All values below are estimates from a machine-learned model of what the named method would give, not calculations or measurements. Some random noise has been added.

The estimated HSE06 number for the defect-pair binding energy (all species neutral, positive for attraction) of a pair of adjacent defects in SiGe, ordered as zinc blende (the real alloy is random) comprising an interstitial Al atom and B on the Ge sublattice is 1.3 eV.
Estimated HSE06 neutral-pair binding energy (positive when the pair is more stable than its separate neutral parts) for the nearest-neighbour configuration of interstitial O and an extra Mn atom between lattice sites in germanium: 0.8 eV.
For the first-neighbour pair formed by one In atom in place of a host Ge atom and substitutional Re on the Si site in SiGe, ordered as zinc blende (the real alloy is random), we find the estimated HSE06 neutral-state binding energy to be about -0.1 eV.
If estimated HSE06 is used for an interstitial W atom added to a complex of one vacancy and one B on adjoining lattice sites in germanium, the resulting trap binding energy (last interstitial only, all species neutral, positive if trapped) is 4.9 eV.
Note that the estimated HSE06 neutral-interstitial binding energy for the complex formed when the Au_i defect joins a complex of one vacancy and four Sn on adjoining lattice sites in germanium is 3.0 eV.
Entry for the As3V cluster in silicon (remark: all defects neutral): estimated HSE06 cumulative binding energy = 5.1 eV.
In the case of a monovacancy with one Te and two Sb substituted in its first shell in Si (Fd-3m), the total complex binding energy (summed formation energies of the neutral constituents minus that of the neutral cluster) from estimated HSE06 is 5.9 eV.
The estimated HSE06 data give the incremental binding energy (separate cluster and interstitial minus the combined complex, all neutral) for a vacancy decorated with one Ge on adjacent substitutional sites in Si after capturing the H interstitial as 2.60 eV.
The predicted pairing energy (isolated neutral defects minus neutral pair, positive if bound) for Si with Sc on the Si sublattice sitting right next to substitutional Cl on the Si site, using estimated HSE06, is about 3.3 eV.
We report the estimated HSE06 binding energy (neutral pair relative to its separate neutral parts, positive if bound) for the Cl interstitial immediately neighbouring Mn at an interstitial site in Si (Fd-3m) as 0.40 eV.
What does estimated HSE06 give for the incremental interstitial binding energy of one Na atom in an interstitial position bound to a dopant-vacancy complex of composition Be2V in Ge (Fd-3m) (remark: all defects neutral)? about 2.64 eV.
Estimated HSE06 pair binding energy for the first-neighbour pair formed by the Fe interstitial and Ca on the Ge sublattice in Ge (Fd-3m) (remark: all defects neutral): about 1.81 eV.
This section concerns substitutional H on the Si site directly beside an extra Na atom between lattice sites in Si, whose pair stabilization energy (energy saved by combining two neutral defects into a neutral complex) in estimated HSE06 is about 2.2 eV.
The short answer is that the estimated HSE06 binding energy (energy released when two neutral defects form a neutral pair) for the nearest-neighbour configuration of an empty Si lattice site and the Al_i defect in SiGe is 4.7 eV.
Evaluating the trap binding energy (last interstitial only, all species neutral, positive if trapped) for an interstitial Ag atom added to the NV complex in silicon with estimated HSE06 gives 4.4 eV.
For the cluster binding energy (isolated neutral vacancy and dopants minus the neutral cluster) for a vacancy decorated with two Ge and one Be on adjacent substitutional sites in Si (Fd-3m), the estimated HSE06 value is 2.4 eV.
In this work, the cluster binding energy (isolated neutral vacancy and dopants minus the neutral cluster) for a vacancy with two Ge and two In on neighbouring lattice sites in silicon at the estimated HSE06 level is 4.2 eV.
[estimated HSE06] The defect-pair binding energy for one N atom in an interstitial position adjacent to an interstitial Pd atom in germanium (remark: all defects neutral) is 1.6 eV.
